Estimates for ideal, clean interfaces

According to ML-estimated r²SCAN+rVV10, Cmce Ba2PdF6(100) on Pnnm RuAs2(101) has a work of separation per unit area of 0.9 J/m2.